Estimated by a model fitted to DFT

ML-estimated r²SCAN+rVV10 run on P6_3/mmc MnSb (10-10) on Immm V3B4 (110) finished: work of separation W_sep = 2.58 J/m²
ML-estimated r²SCAN+rVV10 run on P6/mmm HfB2 (10-11) on F-43m GaSb (110) (remark: this method failed a lab check: work of separation) finished: work of separation W_sep = 1.64 J/m²
ML-estimated r²SCAN+rVV10 run on Fm-3m ZrN (100) on Fd-3m LuRh2 (100) finished: work of separation W_sep = 2.92 J/m²
ML-estimated r²SCAN+rVV10 run on Mo-terminated MoB2 (0001) covered by Y (0001) (remark: this method has passed no lab check, and failed one on pairs that react) finished: work of separation W_sep = 3.25 J/m²
ML-estimated r²SCAN+rVV10 run on P6/mmm TiB2 (10-11) on P6/mmm SrAg5 (10-10) finished: work of separation W_sep = 1.97 J/m²
ML-estimated r²SCAN+rVV10 run on I4/mmm Ba2ZnN2 (001) on P6_3/mmc LiO (10-12) finished: work of separation W_sep = 1.31 J/m²
ML-estimated r²SCAN+rVV10 run on Pnma NiSi(001) on P6/mmm ZrB2(0001) finished: work of separation W_sep = 4.23 J/m²
ML-estimated r²SCAN+rVV10 run on Pca2_1 ZrO2 (100) on P2/c Lu2WO6 (101) finished: work of separation W_sep = 2.1 J/m²
ML-estimated r²SCAN+rVV10 run on P4/nmm ZrSiS (001) on Fd-3m LaNi2 (111) finished: work of separation W_sep = 1.69 J/m²
ML-estimated r²SCAN+rVV10 run on ScN (001) covered by Ag (111) (remark: this method failed its lab check) finished: work of separation W_sep = 1 J/m²
ML-estimated r²SCAN+rVV10 run on R-3m PtTe (0001) on Pm-3n Mo3Ga (111) finished: work of separation W_sep = 2.49 J/m²
ML-estimated r²SCAN+rVV10 run on Ta2Si (112) covered by Al (111) (remark: this method has passed no lab check, and failed one on pairs that react) finished: work of separation W_sep = 3.01 J/m²
ML-estimated r²SCAN+rVV10 run on P63mc MgTe(10-10) on P42/mnm TiO2(101) finished: work of separation W_sep = 0.65 J/m²
ML-estimated r²SCAN+rVV10 run on R-3c Zr3O (10-11) on P6_3/mmc Zn (0001) finished: work of separation W_sep = 2.66 J/m²
ML-estimated r²SCAN+rVV10 run on R-3m SrCN2 (01-12) on I4/mmm Sr2TiO4 (001) finished: work of separation W_sep = 0.59 J/m²
ML-estimated r²SCAN+rVV10 run on P6_3mc MoN (10-10) on Pm-3m Ni3Ge (100) finished: work of separation W_sep = 4.36 J/m²